Estimates for ideal, clean interfaces

Cmcm ZrSi2(010) on P21/m Pt6Si5(001) by surrogate r2SCAN+rVV10 => work of separation 3.49 J/m²
cubic niobium-tin(111) grown on trigonal GST(0001) by surrogate r2SCAN+rVV10 (remark: this method failed a lab check: work of separation) => work of separation 2.3 J/m²
cubic TmAu(110) grown on polar orthorhombic zirconia(110) by surrogate r2SCAN+rVV10 (remark: this method failed a lab check: work of separation) => work of separation 2.5 J/m²
Pm-3m Pd3Sn(111) on P-62m Pd2Si(11-21) by surrogate r2SCAN+rVV10 => work of separation 2.93 J/m²
Fm-3m PtSn2(110) on F-43m CdTe(110) by surrogate r2SCAN+rVV10 (remark: this method failed a lab check: work of separation) => work of separation 0.71 J/m²
rhombohedral NaHoS$_{2}$(10$\bar{1}$4) grown on orthorhombic perovskite yttrium scandate (001) by surrogate r2SCAN+rVV10 => work of separation 1.06 J/m²
P63/mmc Ti2AlC(0001) on R-3m RbDyO2(10-11) by surrogate r2SCAN+rVV10 (remark: this method failed a lab check: work of separation) => work of separation 1.66 J/m²
monoclinic hexaindium heptasulfide (100) grown on orthorhombic LaAsTe(001) by surrogate r2SCAN+rVV10 => work of separation 0.77 J/m²
tetragonal Nb$_{5}$Te$_{4}$(100) grown on rhombohedral Bi$_{3}$Se$_{4}$(0001) by surrogate r2SCAN+rVV10 => work of separation 0.53 J/m²
rhombohedral Ti$_{8}$C$_{5}$(0001) grown on hexagonal niobium gallium carbide (0001) by surrogate r2SCAN+rVV10 => work of separation 5.85 J/m²
orthorhombic Ru$_{2}$Si(100) grown on FeB-type zirconium monogermanide (001) by surrogate r2SCAN+rVV10 => work of separation 4.64 J/m²
Fm-3m DyH2(111) on P21/c MoO2(010) by surrogate r2SCAN+rVV10 => work of separation 2.72 J/m²
cubic V$_{3}$Sb(100) grown on hexagonal Nb$_{3}$Te$_{4}$(10$\bar{1}$0) by surrogate r2SCAN+rVV10 => work of separation 1.99 J/m²
P-62m Pd2Ge(11-21) on Ibam SiSe2(100) by surrogate r2SCAN+rVV10 (remark: this method failed a lab check: work of separation) => work of separation 0.44 J/m²
tetragonal CuAu(101) grown on body-centered cubic potassium(100) by surrogate r2SCAN+rVV10 => work of separation 1.26 J/m²
hexagonal lanthanum fluoride selenide (10$\bar{1}$2) grown on orthorhombic V$_{2}$MoO$_{8}$(010) by surrogate r2SCAN+rVV10 => work of separation 1.62 J/m²
copper(111) deposited on YLF(112) (scheelite structure) by surrogate r2SCAN+rVV10 (remark: this method failed a lab check: a work of adhesion's change between two substrates) => work of separation 0.44 J/m²
MgCu2-type ZrW$_{2}$(111) grown on 1T-PtTe$_{2}$(0001) by surrogate r2SCAN+rVV10 => work of separation 2.61 J/m²
tetragonal hafnium dihydride (112) grown on cubic scandium antimonide (100) by surrogate r2SCAN+rVV10 => work of separation 1.74 J/m²
P63/mmc Ti3Al(20-21) on P-6m2 NbN(10-10) by surrogate r2SCAN+rVV10 => work of separation 4.13 J/m²
L12 TmIn$_{3}$(110) grown on tetragonal Ga$_{2}$AsP(100) [zincblende (110)] by surrogate r2SCAN+rVV10 (remark: this method failed a lab check: work of separation) => work of separation 1.43 J/m²
hexagonal LaGa$_{2}$(0001) grown on tetragonal niobium phosphide (103) by surrogate r2SCAN+rVV10 => work of separation 2.64 J/m²
MgCu2-type ZrW$_{2}$(100) grown on tetragonal thorium oxysulfide (001) by surrogate r2SCAN+rVV10 (remark: this method failed a lab check: work of separation) => work of separation 2.28 J/m²
hexagonal tantalum diboride (10$\bar{1}$1) grown on rhombohedral cadmium cyanamide (01$\bar{1}$2) by surrogate r2SCAN+rVV10 (remark: this method failed a lab check: work of separation) => work of separation 1.08 J/m²
orthorhombic Ir$_{2}$Si(100) grown on orthorhombic cobalt monoboride (210) by surrogate r2SCAN+rVV10 => work of separation 4.42 J/m²
Pm-3m CoAl(100) on Pa-3 RuS2(100) by surrogate r2SCAN+rVV10 (remark: this method failed a lab check: work of separation) => work of separation 3.4 J/m²
lead(111) deposited on osmium dioxide (110) (rutile structure) by surrogate r2SCAN+rVV10 (remark: this method has passed no lab check, and failed one on pairs that react) => work of separation 1.36 J/m²
tetragonal niobium phosphide (101) grown on tetragonal Nb$_{4}$O$_{5}$(201) by surrogate r2SCAN+rVV10 => work of separation 2.3 J/m²
P6222 NbGe2(10-10) on Fd-3m MgCu2(110) by surrogate r2SCAN+rVV10 => work of separation 3.14 J/m²
fcc copper(110) grown on tetragonal tribarium silicate (001) by surrogate r2SCAN+rVV10 (remark: this method failed a lab check: work of separation) => work of separation 1.14 J/m²
B2 thorium monotelluride (110) grown on hexagonal technetium(0001) by surrogate r2SCAN+rVV10 => work of separation 2.94 J/m²
MgCu2-type ZrW$_{2}$(110) grown on monoclinic Cu$_{2}$SiSe$_{3}$(010) by surrogate r2SCAN+rVV10 (remark: this method failed a lab check: work of separation) => work of separation 3.57 J/m²